Values estimated by a neural network for materials that may not exist (not calculations)

| compound | space group | functional | remark | estimated energy gap [eV] |
|---|---|---|---|---|
| LiNi(CN)2I | I4/mmm | ML-HSE06 | - | 2.98 |
| B16H12Cl3AsO3 | P-1 | ML-HSE06 | - | 4.61 |
| Ca4Cd2As2Se3 | P-1 | ML-HSE06 | - | 1.80 |
| NaTlCl4 | I41/a | ML-HSE06 | - | 3.38 |
| CuGaMo2O8 | P2/c | ML-HSE06 | - | 1.42 |
| RbAg2VSe3Te | P1 | ML-G0W0 with spin-orbit coupling | - | 1.37 |
| C14H26NiO6 | P-1 | ML-HSE06 | - | 4.49 |
| C16H12F3NO3 | P-1 | ML-HSE06 | - | 3.64 |
| GaNb3O9 | C2/c | an ML model of an optimally tuned hybrid with spin-orbit coupling | - | 6.20 |
| H44C13Se13O4 | Cm | ML-HSE06 | - | 2.19 |
| SrO3 | P-421m | ML-HSE06 | - | 4.63 |
| Hf7Sb12Te4Ir | P-31m | ML-HSE06 | - | 0.00 |
| RbCdI2F | P21/m | ML-HSE06 | - | 3.87 |
| CsRbSc6Tl6(NO2)2F40 | P-1 | ML-GW (G₀W₀@r2SCAN) | - | 6.50 |
| Cd2Ge2AsP3 | Pc | ML-GW (G₀W₀@r2SCAN) | - | 1.46 |
| Ca2Er2O5 | Pnma | ML-HSE06 | 4f levels left out | 4.78 |
| Ni3W | Imm2 | ML-HSE06 | - | 0.00 |
| NaGeRhF6 | P-31c | ML-HSE06 | - | 3.81 |
| AsPO5 | P21/m | ML-DD-RSH-CAM | - | 6.58 |
| NaTiMnO4 | Im-3 | ML-HSE06 | - | 2.48 |
| Cs2Hf8Cr2Si6Ir2W3 | P21/c | ML-DD-r2SCANH with spin-orbit coupling | - | 0.21 |
| AgZnAs | F-43m | ML-HSE06 | - | 0.00 |
| N4FeP7 | P-3m1 | ML-HSE06+D3 | - | 0.18 |
| ZnGa2SnP4 | I-4 | ML-HSE06 | - | 1.91 |